# A fitted model's guesses (not first-principles results)

We ran ML-r2SCAN meta-GGA on Bi2SnSe5 [Cmc21, #36] and found that its electronic permittivity is 12. We ran ML-r2SCAN meta-GGA on a (010)-oriented CaFeZrNbO7 surface [Cc, #9] and found that its ionization energy is 6.2 eV. We ran ML-r2SCAN meta-GGA on non-crystalline Y2O3–SiO2–Al2O3 (40.9 mol% Y2O3, 42.5 mol% SiO2, 16.5 mol% Al2O3) (remark: a learned potential made the glass) and found that its predicted gap with tail states is 4.5 eV. When Ag2ZnSnTe4 [I-4] is calculated with ML-r2SCAN+rVV10 (remark: without LO-TO splitting), the highest zone-center phonon frequency is 185 cm-1.